Estimates, from a fitted model

# ML-estimated Young's modulus [GPa]; ML-estimated thermal conductivity [W/(m K)]; ML-estimated Debye temperature Θ_D [K]; ML-estimated formation energy [eV/atom]; ML-estimated bulk modulus [GPa]
HfPbSO6, 93, 1.60, 303, -2.22, 79
MnGa2.48Co0.52, 148, 12.2, 360, -0.25, 110
Re3Ge6.91Ga0.09, 270, 13.4, 426, -0.04, 180
Rh0.85V0.15S, 127, 3.16, 328, -0.56, 130
TaC0.8946Si0.0994, 445, 22.9, 522, -0.69, 310
Ti0.7Zr0.3B2, 554, 96, 1080, -1.08, 240
Bi11Rb3H9N3, 23.8, 4.33, 122, -0.08, 21
Zn5Ta6, 254, 18.8, 344, -0.11, 170